Estimated by a model fitted to DFT

ML-hybrid DFT (HSE06) run on alpha-quartz SiO2 (P3221), Y on Si's site next to a vacancy of Si finished: complex binding energy (positive if bound) for Y_Si (q = -1) + Va_Si (q = -1) → (Y_Si–Va_Si) (q = -2) = 2.99 eV
surrogate hybrid DFT (HSE06) run on theta-Al2O3, Hf_Al–Ta_Al center finished: complex binding energy (positive if bound) for Hf_Al (q = +1) + Ta_Al (q = 0) → (Hf_Al–Ta_Al) (q = +1) = 0.66 eV
surrogate hybrid DFT (HSE06) run on wurtzite AlN, Li_Al–Na_Al center finished: complex binding energy (positive if bound) for neutral pair from neutral constituents = 1.46 eV
ML-estimated hybrid DFT (HSE06) run on CuAu-I ordered InGaAs2 (P-4m2), Ca on Ga's site next to K on In's site, an ordered alloy finished: complex binding energy (positive if bound) for Ca_Ga (q = -1) + K_In (q = 0) → (Ca_Ga–K_In) (q = -1) = 0.1 eV